{"formula": "ClGdLi₂O₆", "sg": "P6₃/mmc", "xc": "ML-r²SCAN", "mh [m_e]": 2.64}
{"formula": "Ca₃ScAlSb₄ (calcium scandium aluminum antimonide)", "sg": "P2₁/c", "xc": "ML-r²SCAN", "mh [m_e]": 0.40}
{"formula": "magnesium dibromide (MgBr₂)", "sg": "Pbca", "xc": "ML-r²SCAN", "mh [m_e]": 2.60}
{"formula": "BiCaO₆VZn", "sg": "P2₁", "xc": "ML-r²SCAN", "mh [m_e]": 2.94}
{"formula": "CsOs4Br11", "sg": "Pmma", "xc": "ML-r²SCAN+rVV10", "mh [m_e]": 4.0}
{"formula": "Sr5Mg8As3O22", "sg": "P-1", "xc": "ML-r²SCAN", "mh [m_e]": 9.3}
{"formula": "Al₂Ga₂BiTe₇ (aluminum gallium bismuth telluride)", "sg": "Pmn2₁", "xc": "ML-r²SCAN+rVV10", "mh [m_e]": 1.57}
{"formula": "Bi₃I₂KO₄", "sg": "P6₃/mmc", "xc": "ML-r²SCAN", "mh [m_e]": 1.31}
{"formula": "Cd₃Cs₄Ga₄Sb₄Te₅", "sg": "C2/c", "xc": "ML-r²SCAN", "mh [m_e]": 0.55}
{"formula": "Ca₂SnI₆ (calcium tin iodide)", "sg": "P3̄1m", "xc": "ML-r²SCAN+rVV10", "mh [m_e]": 1.09}
{"formula": "Cl₄Ge₆H₁₈P₂Re", "sg": "P2₁/c", "xc": "ML-r²SCAN+rVV10", "mh [m_e]": 10.6}
{"formula": "Ba2Zn2AsP2F5", "sg": "P4/nmm", "xc": "ML-HSE06 with spin-orbit coupling where it matters, averaged at 300 K, over all directions", "average hole effective mass (HSE06) [m_e]": 0.41}
{"formula": "B₂Be₈Cl₅F₁₇", "sg": "Pmm2", "xc": "ML-r²SCAN", "mh [m_e]": 4.5}
{"formula": "CsMgO₄SnTl", "sg": "R3c", "xc": "ML-r²SCAN", "mh [m_e]": 3.6}
{"formula": "CsNiBr3", "sg": "P63/mmc", "xc": "ML-r²SCAN+U+rVV10", "mh [m_e]": 2.28}
{"formula": "Ag₂AsGaO₉Zn₂", "sg": "Immm", "xc": "ML-r²SCAN", "mh [m_e]": 3.16}
{"formula": "S2Si2IBr", "sg": "P2/m", "xc": "ML-r²SCAN, averaged at 300 K, over all directions", "average hole effective mass [m_e]": 1.61}
{"formula": "calcium metaphosphate (CaP₂O₆)", "sg": "Cc", "xc": "ML-r²SCAN", "mh [m_e]": 9.0}
{"formula": "FLiO₇V₅", "sg": "R3m", "xc": "ML-r²SCAN+U", "mh [m_e]": 6.7}
{"formula": "barium copper tin selenide (BaCu₂SnSe₄)", "sg": "Ama2", "xc": "ML-r²SCAN, without spin-orbit coupling, averaged at 300 K, over all directions", "average hole effective mass [m_e]": 1.07}
{"formula": "Na₂UF₆ (sodium uranium fluoride)", "sg": "Cc", "xc": "ML-r²SCAN+U+rVV10", "mh [m_e]": 35}
{"formula": "Mg30Ti4V2CrO40", "sg": "C2/c", "xc": "ML-r²SCAN+U", "mh [m_e]": 26.1}
{"formula": "potassium tetrachlorogallate (KGaCl₄)", "sg": "P2₁2₁2₁", "xc": "ML-r²SCAN+rVV10", "mh [m_e]": 7.3}
{"formula": "LiNO₂·H₂O", "sg": "P2₁/c", "xc": "ML-r²SCAN+rVV10", "mh [m_e]": 12.5}